Estimates, from a fitted model

For each compound: ML-estimated lattice constant a [ångströms]; ML-estimated Debye temperature [K]; ML-estimated formation enthalpy per atom [eV/atom]
Fm-3m Mn2NiPt: 3.617, 330, -0.37
Hf2O3 (hafnium sesquioxide) (P-3m1, no. 164): 5.335, 420, -3.4
Mn6Al6Lu (P6/mmm, no. 191): 7.28, 490, -0.31
Pd5ZnAs (P4/mmm, no. 123): 3.876, 290, -0.42
NbAgN2 (R-3m, no. 166): 3.155, 340, -0.49
Cs4PtBr6 (R-3c, no. 167): 11.69, 110, -1.6
Ba2CoNbO6 (Fm-3m, no. 225): 7.88, 460, -2.8
I-43d Cs3P4H12F3: 7.42, 200, -0.76
Gd2GeCl2 (P-3m1, no. 164): 4.133, 230, -1.9
Fd-3m La2CrNbO7: 7.60, 470, -3.3
GeGa2S4 (I-4, no. 82): 7.18, 280, -0.74
CaTi4Zn3O12 (Im-3, no. 204): 6.95, 620, -2.9
Er0.05Y0.95 (P63/mmc, no. 194): 4.120, 230, -0.09
Mg(GaH4)2 (P42nm, no. 102): 7.24, 290, -0.01
Dy3SnN (Pm-3m, no. 221): 4.708, 300, -1.2
Mg0.45NiLa4.55 (F-43m, no. 216): 12.79, 150, -0.19